{"compound": "monolayer WSi2N4 on Td-MoTe2", "method": "ML-r2SCAN+rVV10 with HSE06 band edges", "remark": "this method failed a lab check", "electron barrier [eV]": 1.68}
{"compound": "Al4 O7 Sn1", "space_group": "Pmn2_1, no. 31", "system": "F_{O} center", "method": "ML-r2SCAN with HSE06 band edges", "remark": "further charges may be stable", "transition level above valence band (+1/0) [eV]": 3.78}
{"compound": "Ba3 Hf2 S7", "space_group": "Cmmm, no. 65", "system": "Vac_{Ba} center, optimal growth conditions for forming the defect", "method": "ML-r2SCAN+rVV10 with HSE06 band edges", "remark": "further charges may be stable", "formation energy with Fermi level in mid gap [eV]": 1.56}
{"compound": "Ba1 Mg3 Y2", "space_group": "P4/mmm, no. 123", "method": "ML-r2SCAN", "plasma frequency [eV]": 2.97}
{"compound": "InGaP (In fraction 0.25)/In0.6875Al0.1875Ga0.125As heterojunction on a (001) Al0.4375Ga0.5625P substrate", "method": "ML-HSE06 + spin-orbit coupling", "remark": "this method failed a lab check", "electron barrier from the first layer into the second [eV]": -0.61}
{"compound": "AlBe on amorphous ZrO2 with 7 O/nm² between them", "method": "ML-r2SCAN", "remark": "a learned potential made the glass", "unrelaxed work of separation [J/m²]": 3.69}
{"compound": "Si16.5B11La9.2O63.3 glass", "method": "ML-r2SCAN+rVV10", "remark": "a learned potential made the glass", "formation energy [eV/atom]": -3.08}
{"compound": "Al1 Ga3 Ge2 Mg2 N8", "space_group": "Cmc2_1, no. 36", "method": "ML-r2SCAN+rVV10", "hole mass [m_e]": 1.67}
{"compound": "Ca1 Fe1 O3", "space_group": "Pm-3m, no. 221", "method": "ML-r2SCAN, quasi-harmonic to first order", "mean linear thermal expansion at 300 K by r2SCAN [10⁻⁶/K]": 14.7}
{"compound": "ScCr4Au", "space_group": "P-6m2", "method": "ML-r2SCAN", "shear modulus [GPa]": 59}
{"compound": "AuIn2 (111)/1L BiOCl contact", "method": "ML-r2SCAN+rVV10 with HSE06 band edges", "remark": "this method failed a lab check", "electron barrier [eV]": -0.29}
{"compound": "Nb14SnSb", "space_group": "Cmmm", "system": "(100) surface", "method": "an ML model of the study of adsorption in HSE06 (starting from r2SCAN's structures)", "adsorption energy of C by HSE06 [eV]": 0.66}
{"compound": "Pmmn Ag3Sn(100) on C2/c Lu2SiO5(11-1)", "method": "ML-r2SCAN+rVV10 with HSE06 band edges", "remark": "this method failed a lab check", "electron barrier [eV]": 2.77}
{"compound": "AlAs0.875Sb0.125/AlAs0.625P0.375 on GaAs0.9375P0.0625(001)", "method": "ML-HSE06 + spin-orbit coupling", "remark": "this method failed a lab check", "electron barrier from the first layer into the second [eV]": -0.11}
{"compound": "Ca7Rh3", "space_group": "Pbca", "system": "(010) surface", "method": "ML-r2SCAN", "work function [eV]": 2.72}
{"compound": "P4/nmm BiOCl(001) on Fm-3m LuN(100)", "method": "ML-r2SCAN+rVV10", "remark": "this method failed a lab check", "work of separation [J/m²]": 0.47}
{"compound": "(31-1)-oriented Mn1 O3 Si1 surface", "space_group": "C2/c, no. 15", "system": "from the bulk band edges", "method": "ML-r2SCAN+U", "ionization energy [eV]": 6.27}
{"compound": "Na5 O24 Y8", "space_group": "P222, no. 16", "system": "Vac_{O}⁰ center, at the O-rich extreme", "method": "ML-r2SCAN", "formation energy [eV]": -0.36}
{"compound": "double perovskite Ca2FeSbO6", "method": "ML-HSE06", "electronic permittivity": 4.21}
{"compound": "Ag3 Ga1 S3", "space_group": "P-4n2, no. 118", "method": "ML-r2SCAN", "electronic permittivity by r2SCAN": 7.37}
{"compound": "(113)-oriented Ca2 Mg1 Se3 surface", "space_group": "C2/m, no. 12", "method": "ML-r2SCAN", "ionization energy [eV]": 5.15}
{"compound": "amorphous Hf70Zr30 oxynitride with 50% N", "method": "ML-r2SCAN+rVV10", "remark": "a learned potential made the glass", "formation energy [eV/atom]": -2.68}
{"compound": "P-doped Mo at 750 K", "method": "ML-r2SCAN", "free energy of segregation to grain boundaries [eV]": -1.78}
{"compound": "Ag1 Ga1 Te3 Zn1", "space_group": "Cm, no. 8", "method": "ML-r2SCAN", "mean lattice thermal conductivity with one isotope of each element at 300 K by the Boltzmann equation in r2SCAN [W/(m K)]": 3.09}
{"compound": "As1 Ba4 Bi3 Li8 P4", "space_group": "I4mm, no. 107", "method": "ML-r2SCAN+D4", "estimated band gap [eV]": 0.00}
{"compound": "Pd5 Sc15 Te4", "space_group": "Cmmm, no. 65", "method": "ML-r2SCAN+rVV10", "formation energy [eV per atom]": -0.85}
{"compound": "Ca2 O4 Sn1", "space_group": "Pbam, no. 55", "system": "N_{O} center", "method": "ML-r2SCAN with HSE06 band edges", "remark": "further charges may be stable", "transition level above valence band (0/-1) [eV]": 2.43}
{"compound": "Al1 Hf3 N1 O12 Si3", "space_group": "R3, no. 146", "method": "ML-r2SCAN", "electronic permittivity": 3.75}
{"compound": "Ag5 Al4 Zn2", "space_group": "C2/m, no. 12", "method": "ML-r2SCAN", "plasma frequency [eV]": 5.89}
{"compound": "Ag3 Mg1 Ru9 Sc16 V3", "space_group": "I4/mmm, no. 139", "method": "ML-r2SCAN", "bulk modulus [GPa]": 109}
{"compound": "FrAsSnS", "space_group": "Cc", "method": "ML-r2SCAN", "electronic permittivity by r2SCAN": 5.74}
{"compound": "TiSnO4", "space_group": "I41/amd", "method": "ML-HSE06, on the structure from r2SCAN", "electronic permittivity in HSE06": 4.88}